{"formula": "BaAuIn4", "sg": "Pmma", "xc": "ML-r2SCAN meta-GGA", "estimated band gap [eV]": 0.0}
{"formula": "Mo₃V gate on a-HfO₂, with 7 interfacial O atoms per nm²", "xc": "ML-r2SCAN meta-GGA", "remark": "a learned potential made the glass; this method failed a lab check", "effective work function [eV]": 4.3}
{"formula": "P4/nmm LaCuOS(102) on I-42d CaGeN2(100), fit 2", "xc": "ML-r²SCAN+rVV10", "remark": "this method failed a lab check", "work of separation [J/m²]": 1.5}
{"formula": "orthorhombic K₂Ag₂In", "sg": "Immm", "xc": "ML-r2SCAN meta-GGA", "phonon-limited resistivity at 300 K [μΩ cm]": 34}
{"formula": "AlF3", "sg": "Cmcm", "case": "O on F's site", "xc": "ML-DD-RSH-CAM", "remark": "further charges may be stable", "transition level above valence band (0/-1) [eV]": 8.0}
{"formula": "tetragonal Au₂FePd₉", "sg": "P4/mmm", "xc": "ML-r2SCAN meta-GGA", "plasma frequency [eV]": 5.3}
{"formula": "Ga₀.₁₂₅In₀.₈₇₅As–In₀.₅Al₀.₅As₀.₈₇₅P₀.₁₂₅ heterointerface (substrate: InAs(001))", "xc": "ML-HSE06 + spin-orbit coupling", "remark": "this method failed a lab check", "electron barrier from the first layer into the second [eV]": 0.7}
{"formula": "hexagonal PdAuS₄", "sg": "P6̄2m", "xc": "ML-r2SCAN meta-GGA", "estimated band gap [eV]": 0.0}
{"formula": "orthorhombic BaCaMg₂Ta₂Ge₃O₁₅", "sg": "Immm", "xc": "ML-HSE06, on the structure from r²SCAN+U", "electronic permittivity": 3.7}
{"formula": "V₃Si (100) deposited on AlGaN₂ (010) [wurtzite (10-10)]", "xc": "ML-r²SCAN+rVV10 with HSE06 band edges", "remark": "this method failed a lab check", "electron barrier [eV]": 1.7}
{"formula": "monoclinic InAsO₄", "sg": "P2₁/c", "case": "at T = 300 K", "xc": "ML-r2SCAN meta-GGA", "isotopically pure lattice thermal conductivity [W/(m K)]": 6}
{"formula": "triclinic Na₄SeO₂N₂", "sg": "P1̄", "xc": "ML-r2SCAN meta-GGA", "electronic permittivity": 2.8}
{"formula": "cubic ZrMo₂O₈", "sg": "P2₁3", "case": "Mo_Zr–Zr_Mo double antisite, charge: 0", "xc": "ML-r2SCAN meta-GGA", "energy to exchange two nearby atoms [eV]": 2.8}
{"formula": "tetragonal CsZn₄P₃", "sg": "P4/mmm", "case": "temperature: 300", "xc": "ML-r²SCAN+rVV10", "mean lattice thermal conductivity with one isotope of each element at 300 K by the Boltzmann equation in r2SCAN [W/(m K)]": 2.5}
{"formula": "PbTiO3/Ba0.5Ca0.5TiO3 on SrTiO3(001)", "xc": "an ML model of a dielectric-dependent hybrid + spin-orbit coupling", "remark": "this method failed a lab check", "hole barrier from the first layer into the second [eV]": 1.0}
{"formula": "rhombohedral CaNiGe₃O₈", "sg": "R3̄m", "case": "at T = 300 K", "xc": "ML-r²SCAN+U", "isotopically pure lattice thermal conductivity [W/(m K)]": 11}